This document contains no calculations or measurements, only machine-learned estimates of what each named method would give. Some random noise has been added.

Within the ML-HSE06 hybrid DFT approximation, the neutral-interstitial binding energy for the Nb interstitial added to a monovacancy with one P substituted in its first shell in diamond-cubic Ge takes the value about 3.62 eV.
Question: For the O_Si–Pd_Si center in Si, what is the Eb (neutral pair from neutral constituents, energy cost of separating the pair) in ML-HSE06 hybrid DFT? Answer: about 2.1 eV.
Modelling Nb on Si's site next to interstitial Zr in diamond cubic Si (Fd-3m) with ML-HSE06 hybrid DFT, one finds that the E_b (neutral pair from neutral constituents, isolated defects minus complex) is 1.65 eV.
Going by ML-HSE06 hybrid DFT, the binding energy Eb (neutral pair from neutral constituents, positive if bound) for Ag on Si's site next to Br on Si's site in zinc-blende SiGe (F-43m, an ordered alloy) should be 1.82 eV.
